ML estimates for real and hypothetical materials.

We ran ML-DFT-r2SCAN on trigonal Cd4Se3S (P-3) and found that its r2SCAN electronic dielectric constant is 6.36.
We ran ML-DFT-r2SCAN on tetragonal Rh9H5 (I4/mmm) and found that its shear modulus μ is 112 GPa.
We ran ML-r²SCAN+rVV10 with HSE06 band edges on single-layer ZrS3 on a PtTe electrode (remark: this method failed a lab check) and found that its E_c − E_F at the interface is 0.26 eV.
We ran ML-r²SCAN+rVV10 on the (211) cubic Bi2NaRbS12 surface (F-43m) and found that its surface energy σ is 0.30 J m⁻².
When tetragonal RhK2OBr5 (I4mm) is calculated with ML-DFT-HSE06, the predicted bandgap is 2.02 eV.
When the (010) orthorhombic Sr3AlZnTe10Pt2 surface (Cmcm) is calculated with ML-DFT-r2SCAN, the workfunction is 4.80 eV.
We ran an ML model of a dielectric-dependent hybrid+SOC on the KNbO3/SrHf0.5Ti0.5O3 heterojunction on a (001) La0.5Bi0.5Al0.25In0.75O3 substrate (remark: this method failed a lab check) and found that its conduction band lineup (SrHf0.5Ti0.5O3 measured from KNbO3) is 1.53 eV.
When non-crystalline Hf0.82Al0.18O1.91 is calculated with ML-r²SCAN+rVV10 (remark: a learned potential made the glass), the density (d) is 8.66 g/cm^3.
We ran ML-DFT-HSE06 on orthorhombic NiAc4BaS4 (Cmcm) and found that its predicted bandgap is 0.00 eV.
When monoclinic Cu2Sc3Se (C2/m) is calculated with ML-r²SCAN+rVV10, the predicted bandgap is 0.00 eV.
We ran ML-DFT-HSE06 on orthorhombic AuCs2H (Cmce) and found that its predicted bandgap is 1.48 eV.
We ran ML-r²SCAN+rVV10 on cubic Si(100) grown on tetragonal CuInSe2(110) (remark: this method failed a lab check) and found that its work of separation is 1.41 J m⁻².
We ran ML-r²SCAN, from the Fermi surface on tetragonal Al3Co4Ta (I4/mmm) and found that its average plasma frequency is 3.48 eV.
When delafossite PtCoO2(01-12) grown on rhombohedral NiTiO3(0001) is calculated with ML-r²SCAN+rVV10 (remark: this method failed a lab check), the work of separation is 1.28 J m⁻².
When Ni(001) on BaSO4(100) (baryte structure) is calculated with ML-r²SCAN+rVV10 (remark: this method failed a lab check), the work of separation is 0.68 J m⁻².
When non-crystalline Se28Sn34Te38 is calculated with ML-r²SCAN+rVV10 (remark: a learned potential made the glass), the energy of formation from the elements is -0.14 eV per atom.